Estimates from a network trained on simulations for known or invented materials (not first-principles results)

According to ML-DFT-r2SCAN, Ba3Al4O9 [Cmm2] has a maximum ωLO(Γ) of 918 1/cm. According to ML-r2SCAN+rVV10, Rb2(N3)I [P4/mbm] has a maximum ωLO(Γ) of 2015 1/cm. At the ML-DFT-r2SCAN level, CaGdAlO4 [I4mm] shows a maximum ωLO(Γ) of 795 1/cm. At the ML-DFT-r2SCAN level, ZnPtTeO6 [P4_2nm] shows a maximum ωLO(Γ) of 769 1/cm. At the ML-DFT-r2SCAN level, Cu2HgSiTe2S2 [C2] shows a maximum ωLO(Γ) of 466 1/cm. At the ML-r2SCAN+U+rVV10 level, Cs3Ti2Cl9 [Cmc2_1] shows a maximum ωLO(Γ) of 379 1/cm. At the ML-r2SCAN+rVV10 level, BaNaAgSnTe2S2 [P2_1] shows a maximum ωLO(Γ) of 350 1/cm. At the ML-DFT-r2SCAN level, CsTi3Nb3P9O32 [P2_1/m] shows a maximum ωLO(Γ) of 1278 1/cm. At the ML-DFT-r2SCAN level, Mn4Cd2Fe6Te9O3 [P-4m2] shows a maximum ωLO(Γ) of 452 1/cm. According to ML-r2SCAN+rVV10, Be2Sn2As3P [C2] has a maximum ωLO(Γ) of 562 1/cm. At the ML-DFT-r2SCAN level, RbSnIO6 [P6_322] shows a maximum ωLO(Γ) of 718 1/cm. According to ML-DFT-r2SCAN, NaBe2(BO3)F2 [R32] has a maximum ωLO(Γ) of 1439 1/cm. According to ML-DFT-r2SCAN, KSi2BO6 [C2/c] has a maximum ωLO(Γ) of 1269 1/cm. At the ML-r2SCAN+U level, CaMn2NiO6 [R-3c] shows a maximum ωLO(Γ) of 678 1/cm. At the ML-DFT-r2SCAN level, Rb2SrV4O12 [P4/nbm] shows a maximum ωLO(Γ) of 1031 1/cm. At the ML-r2SCAN+rVV10 level, RbYZnTe3 [Cmcm] shows a maximum ωLO(Γ) of 207 1/cm. At the ML-DFT-r2SCAN level, NaScHf2O6 [C2/c] shows a maximum ωLO(Γ) of 819 1/cm. At the ML-DFT-r2SCAN level, weberite-type Gd3NbO7 [C222_1] shows a maximum ωLO(Γ) of 855 1/cm. At the ML-DFT-r2SCAN level, NaBiF4 [I4_1/a] shows a maximum ωLO(Γ) of 437 1/cm. At the ML-DFT-r2SCAN level, Sr8Ag2Sb3As3O24 [P1] shows a maximum ωLO(Γ) of 815 1/cm. At the ML-r2SCAN+rVV10 level, YScS3 [P2_1/m] shows a maximum ωLO(Γ) of 403 1/cm. At the ML-r2SCAN+rVV10 level, K3InS3 [C2/m] shows a maximum ωLO(Γ) of 358 1/cm. At the ML-r2SCAN+rVV10 level, Sr2PCl [R-3m] shows a maximum ωLO(Γ) of 304 1/cm. At the ML-DFT-r2SCAN level, ZnC6O3NH14Cl [P-1] shows a maximum ωLO(Γ) of 3358 1/cm.